Estimated by a model fitted to DFT

According to ML-hybrid DFT (HSE06), a Be-for-In substitution neighboring a La-for-Ga substitution in CuAu-I ordered InGaAs2 in #115 (ordered alloy structure) has a binding energy (positive if they attract) (between neutral defects) of 0.34 eV.

According to ML-estimated hybrid DFT (HSE06), a Mg-for-Ga substitution neighboring a Ga self-interstitial in β-gallium(III) oxide in #12 has a binding energy (positive if they attract) (Mg_Ga(-1) + Ga_i(+3) → Mg_Ga–Ga_i(+2)) of 2 eV.

According to ML-hybrid DFT (HSE06), a Ga-for-Al substitution neighboring a Co interstitial defect in aluminum nitride has a binding energy (positive if they attract) (Ga_Al(0) + Co_i(+3) → Ga_Al–Co_i(+3)) of 0.02 eV.

At the ML-predicted hybrid DFT (HSE06) level, substitutional Ga neighboring an O interstitial defect in germanium shows a binding energy (positive if they attract) (Ga_Ge(-1) + O_i(0) → Ga_Ge–O_i(-1)) of 0.12 eV.

According to ML-estimated hybrid DFT (HSE06), an Y-for-Si substitution neighboring a vacant O site in sinoite (disilicon dinitride oxide) has a binding energy (positive if they attract) (Y_Si(-1) + v_O(0) → Y_Si–v_O(-1)) of 1.2 eV.

At the ML-estimated hybrid DFT (HSE06) level, a Fe interstitial defect neighboring a H interstitial defect in silicon shows a binding energy (positive if they attract) (Fe_i(0) + H_i(+1) → Fe_i–H_i(+1)) of 0.71 eV.

According to estimated hybrid DFT (HSE06), a vacant O site neighboring a Cu interstitial defect in monoclinic hafnia has a binding energy (positive if they attract) (between neutral defects) of 1.71 eV.

At the ML-predicted hybrid DFT (HSE06) level, a Cu-for-Ga substitution neighboring a N self-interstitial in gallium nitride shows a binding energy (positive if they attract) (between neutral defects) of 3.19 eV.

According to ML-estimated hybrid DFT (HSE06), a C-for-O substitution neighboring a Ga-for-Be substitution in wurtzite beryllium oxide in #186 has a binding energy (positive if they attract) (Fermi level at the valence band's top) of -1.91 eV.

According to ML-hybrid DFT (HSE06), a Re-for-Si substitution neighboring a Cu interstitial defect in quartz (silica) in #154 has a binding energy (positive if they attract) (Fermi level at mid-gap) of 0.32 eV.

According to ML-hybrid DFT (HSE06), Hf on Zr's site next to interstitial Cu in monoclinic ZrO2 in P21/c has a binding energy (positive if they attract) (Hf_Zr(0) + Cu_i(+1) → Hf_Zr–Cu_i(+1)) of 0.02 eV.

At the ML-predicted hybrid DFT (HSE06) level, an As-for-Si substitution neighboring a S-for-Si substitution in 4H-silicon carbide in #186 shows a binding energy (positive if they attract) (As_Si(+1) + S_Si(0) → As_Si–S_Si(+1)) of 0.39 eV.

According to ML-estimated hybrid DFT (HSE06), As on Zn's site next to Nb on Ga's site in InGaZnO4 in P2/m (an ordered alloy) has a binding energy (positive if they attract) (between neutral defects) of -0.21 eV.

According to surrogate hybrid DFT (HSE06), a Zr-for-Hf substitution neighboring a vacant Hf site in hafnon (hafnium silicate) has a binding energy (positive if they attract) (Zr_Hf(0) + v_Hf(-2) → Zr_Hf–v_Hf(-2)) of 0.09 eV.

At the ML-estimated hybrid DFT (HSE06) level, a Li-for-Al substitution neighboring a Mg-for-Al substitution in corundum (aluminum oxide) shows a binding energy (positive if they attract) (between neutral defects) of 0.87 eV.

According to ML-hybrid DFT (HSE06), a W-for-Ga substitution neighboring a H interstitial defect in gallium arsenide has a binding energy (positive if they attract) (W_Ga(+1) + H_i(+1) → W_Ga–H_i(+2)) of 0.68 eV.

At the surrogate hybrid DFT (HSE06) level, a Na-for-Ga substitution neighboring a Cu interstitial defect in gallium phosphide shows a binding energy (positive if they attract) (between neutral defects) of 2.79 eV.

At the estimated hybrid DFT (HSE06) level, a K-for-Ga substitution neighboring a Se-for-Sb substitution in gallium antimonide shows a binding energy (positive if they attract) (Fermi level at the valence band's top) of 0.9 eV.

At the ML-estimated hybrid DFT (HSE06) level, a Ga-for-La substitution neighboring a Ti-for-Al substitution in rhombohedral LAO shows a binding energy (positive if they attract) (between neutral defects) of 0.26 eV.

According to surrogate hybrid DFT (HSE06), a C-for-O substitution neighboring a Ni-for-Zr substitution in zircon (ZrSiO4) has a binding energy (positive if they attract) (Fermi level at the valence band's top) of 1.48 eV.

According to ML-hybrid DFT (HSE06), an Al-for-Ge substitution neighboring an In-for-Ge substitution in rutile germania in #136 has a binding energy (positive if they attract) (Fermi level at mid-gap) of -0.41 eV.

According to ML-predicted hybrid DFT (HSE06), an In-for-Hf substitution neighboring an O self-interstitial in monoclinic HZO in #7 (ordered alloy structure) has a binding energy (positive if they attract) (In_Hf(-1) + O_i(-2) → In_Hf–O_i(-3)) of -0.02 eV.

According to ML-hybrid DFT (HSE06), a N-for-Te substitution neighboring an O interstitial defect in cadmium telluride has a binding energy (positive if they attract) (N_Te(-1) + O_i(+1) → N_Te–O_i(0)) of 0.84 eV.

At the surrogate hybrid DFT (HSE06) level, an Ag-for-Ca substitution neighboring a B-for-Ca substitution in α-calcium fluoride shows a binding energy (positive if they attract) (Fermi level at the conduction band's bottom) of 0.18 eV.